# Surrogate-model predictions for possibly hypothetical materials

We ran ML-r2SCAN+rVV10 on tetragonal Ca2IrAuN [P4/mmm] and found that its imaginary part of the interband dielectric function at 2 eV is 11.5. When Pnma CoB(110) on P63/mmc Ru(10-11), fit 3 is calculated with ML-r2SCAN+rVV10, the shortest interatomic distance across the interface is 2.06 angstrom. When BeTiRu2 [Cm] is calculated with ML-r2SCAN, the ratio of absorption cross-section to particle volume for a small sphere suspended in water at wavelengths of 400 to 700 nm is 8.49 μm²/μm³. We ran ML-r2SCAN on cubic LiThFe3Cu7Ir6 [F-43m] and found that its energy of cohesion is 5.26 eV atom⁻¹. When Pt3Be2Fe [P4/mmm] is calculated with ML-r2SCAN, the elastic modulus is 275 GPa. We ran ML-r2SCAN on YSiSn4 [Cmcm] and found that its plasma frequency along the direction where it is highest is 5.37 eV. When an Ir(111)/Ta-terminated Ta2N(10−11) stack is calculated with ML-r2SCAN+rVV10, the interfacial spacing d is 1.74 angstrom. We ran ML-r2SCAN+rVV10 on tetragonal In2SiS [I-42d] and found that its vibrational Helmholtz free energy at 100 K is 29.0 meV atom⁻¹.